formula; space group; functional; reflectance at 450 nm [%]
AuInTe; #156; ML-r²SCAN+rVV10; 61.6
Ac3Yb3Pd10; Fmmm; ML-r²SCAN; 47.4
P4ScY3; #47; ML-r²SCAN; 35.3
La2Co3RuP4; P-4m2; ML-r²SCAN; 43.4
LaRuSn2Ti; #129; ML-r²SCAN; 46.4
Pr19Au8N7; Fm-3m; ML-r²SCAN; 36.2
B4TaTb; #119; ML-r²SCAN; 45.0
CaAg2Hg3; P6/mmm; ML-r²SCAN; 61.9
Co4Mn15Si10Ti4; #139; ML-r²SCAN; 52.0
CSb2Ta2; #166; ML-r²SCAN+rVV10; 51.3
Au2Ga10Pd15Sb; #99; ML-r²SCAN; 48.5
HfMg5Pt6; #65; ML-r²SCAN; 57.0
As2Ba2IrPdRhRu; #129; ML-r²SCAN+rVV10; 40.7
CrP2; Pnnm; ML-r²SCAN; 46.8
HfMn4Zr; #186; ML-r²SCAN; 50.8
CdO3Ru; #62; ML-r²SCAN; 26.4
CrIn; #198; ML-r²SCAN; 50.9
AlGe3La2Si3Zn; #157; ML-r²SCAN; 52.1
C4Mo2ScY; #20; ML-r²SCAN; 44.1
MoPt2Si2; P4/mbm; ML-r²SCAN; 48.0
C2CuSnZr4; #187; ML-r²SCAN; 45.2
Ag2Ca5Cu2Ga3Sn2; #119; ML-r²SCAN; 54.5
GaP3Se4Y8; #166; ML-r²SCAN+rVV10; 26.1
BaTi2Pd2Al2; R-3m; ML-r²SCAN; 47.2
Cu2GaIn4; #139; ML-r²SCAN; 81.9
Ru3Sc5; #123; ML-r²SCAN; 42.0
Ag9CrCu2; #191; ML-r²SCAN; 66.7
BiPb2Te4Tl; #123; ML-r²SCAN; 69.1
Ir8P2Sn; #12; ML-r²SCAN; 56.5
AuC2SiW4; #187; ML-r²SCAN; 48.6
RuSi3Y2; #69; ML-r²SCAN; 42.5
Al6Cu5Ti2Zn6; #119; ML-r²SCAN; 57.8